Surrogate-model predictions

With surrogate r²SCAN+rVV10, we obtain for an YSe(100)/Cu2SiSe3(010) junction (remark: this method failed a lab check: work of separation) a work per unit area to separate the interface into two free surfaces of 1.3 J m-2.
Calculations on a CoPt(100)/Ca(110) junction with surrogate r²SCAN+rVV10 yield a work per unit area to separate the interface into two free surfaces of 3.67 J m-2.
Calculations on F-43m BP(111)B on R-3m AgScO2(0001) with surrogate r²SCAN+rVV10 yield a work per unit area to separate the interface into two free surfaces of 1.87 J m-2.
Calculations on P63/mmc Zr(0001) on Im-3m Ir3Ge7(110) with surrogate r²SCAN+rVV10 yield a work per unit area to separate the interface into two free surfaces of 3.56 J m-2.
Calculations on a Ti3AlC2(0001)/TiAl3(101) junction with surrogate r²SCAN+rVV10 yield a work per unit area to separate the interface into two free surfaces of 3.56 J m-2.
Calculations on a Ni(100)/NbGa3(112) junction with surrogate r²SCAN+rVV10 yield a work per unit area to separate the interface into two free surfaces of 3.92 J m-2.
Calculations on a CoGa3(100)/Ir3Ge7(100) junction with surrogate r²SCAN+rVV10 yield a work per unit area to separate the interface into two free surfaces of 2.18 J m-2.
Calculations on a ZnSnF6(01-12)/HfO2(011) (Pbca) junction with surrogate r²SCAN+rVV10 yield a work per unit area to separate the interface into two free surfaces of 0.9 J m-2.
Calculations on a W2C(101)/NbRu(101) junction with surrogate r²SCAN+rVV10 yield a work per unit area to separate the interface into two free surfaces of 4.97 J m-2.
With surrogate r²SCAN+rVV10, we obtain for Fm-3m Al(110) on Cmcm VB(010) a work per unit area to separate the interface into two free surfaces of 4.03 J m-2.
With surrogate r²SCAN+rVV10, we obtain for a HfH2(112)/TaNi2(001) junction a work per unit area to separate the interface into two free surfaces of 3.58 J m-2.
With surrogate r²SCAN+rVV10, we obtain for a VB2(10-11)/VB(001) junction a work per unit area to separate the interface into two free surfaces of 7.03 J m-2.
With surrogate r²SCAN+rVV10, we obtain for a LaCu2(0001)/Sn(100) junction a work per unit area to separate the interface into two free surfaces of 1.88 J m-2.
With surrogate r²SCAN+rVV10, we obtain for P42/mnm RuO2(110) on P42/mnm CoGa3(001) a work per unit area to separate the interface into two free surfaces of 2.33 J m-2.
Calculations on an Al(100)/YZn(110) junction with surrogate r²SCAN+rVV10 yield a work per unit area to separate the interface into two free surfaces of 2.32 J m-2.
With surrogate r²SCAN+rVV10, we obtain for a TaC(100)/LaGa2(10-12) junction a work per unit area to separate the interface into two free surfaces of 1.77 J m-2.
With surrogate r²SCAN+rVV10, we obtain for a NbGe2(0001)/Nb2O5(100) junction (remark: this method failed a lab check: work of separation) a work per unit area to separate the interface into two free surfaces of 1.37 J m-2.
Calculations on Pm-3m LaPb3(110) on I23 Bi12GeO20(110) with surrogate r²SCAN+rVV10 (remark: this method failed a lab check: work of separation) yield a work per unit area to separate the interface into two free surfaces of 1.57 J m-2.
With surrogate r²SCAN+rVV10, we obtain for a NbO(100)/TiC(100) junction a work per unit area to separate the interface into two free surfaces of 5.17 J m-2.
With surrogate r²SCAN+rVV10, we obtain for a Cu2HgGeS4(110)/Ga2Se3(010) junction a work per unit area to separate the interface into two free surfaces of 0.86 J m-2.
Calculations on an Yb(100)/GdGaO3(100) junction with surrogate r²SCAN+rVV10 (remark: this method failed a lab check: work of separation) yield a work per unit area to separate the interface into two free surfaces of 1.35 J m-2.
With surrogate r²SCAN+rVV10, we obtain for Pm-3m Ti3InN(100) on Fm-3m Li2S(111) (remark: this method failed a lab check: work of separation) a work per unit area to separate the interface into two free surfaces of 0.56 J m-2.
With surrogate r²SCAN+rVV10, we obtain for a SrGa4(103)/Sn(100) junction a work per unit area to separate the interface into two free surfaces of 1.09 J m-2.
With surrogate r²SCAN+rVV10, we obtain for an Al(100)/NbGa3(101) junction a work per unit area to separate the interface into two free surfaces of 2.47 J m-2.